# Approximate values from a learned model (not calculations)

Calculations on Sr2AgPd3Bi4 (P-4m2) with ML-r2SCAN+rVV10 yield an estimated band gap of 0.00 eV. Calculations on La$_{2}$O$_{3}$ (lanthanum oxide) (C2/m) with ML-r2SCAN meta-GGA yield an electronic dielectric permittivity ε$_{el}$ (r2SCAN meta-GGA) of 4.40. Calculations on Be$_{2}$ThCN$_{4}$ (P1) with ML-DD-RSH-CAM with spin-orbit coupling yield an estimated band gap of 3.50 eV. With ML-r2SCAN meta-GGA, we obtain for La3FeCu2Te8 (P212121) an electrical resistivity at 300 K of 99 micro-ohm cm.